Values estimated by a neural network for materials that may not exist.

Within ML-HSE, Si2Te2I (P-1) is found to have an estimated energy gap of 2.05 eV.
KGaSiO4 (R3c) was studied in ML-r²SCAN (remark: without LO-TO splitting), where its ω_max(Γ) equals 1094 cm^-1.
the (112) Ca2Ag2ZnO2S2 surface (I4/mmm) (from the bulk band edges) was studied in ML-r²SCAN, where its ionization energy equals 4.65 eV.
the interface of AlAs0.375P0.625 with Hg0.4375Zn0.5625S0.4375Se0.5625 on a (110) GaP0.875Sb0.125 substrate was studied in ML-HSE06 with spin–orbit coupling (remark: this method failed a lab check), where its conduction-band offset (Hg0.4375Zn0.5625S0.4375Se0.5625 minus AlAs0.375P0.625) equals -0.64 eV.